Calculated results with some random noise added

Formula  Case  Method  Result
anatase O<sub>2</sub>Ti  interstitial Pt diffusion, +2 charge state  approximate r²SCAN  energy barrier for three-dimensional migration 1.86 eV
rutile O<sub>2</sub>Sn  interstitial K diffusion, +1 charge state  approximate r²SCAN  migration energy barrier along the [0 0 1] direction 0.22 eV
monoclinic HfO<sub>2</sub>  interstitial Ar diffusion, neutral  approximate HSE  migration barrier in the (1 0 0) plane 2.45 eV
bixbyite O<sub>3</sub>Sc<sub>2</sub>  interstitial B diffusion, +3 charge state  approximate r²SCAN  energy barrier for three-dimensional migration 2.22 eV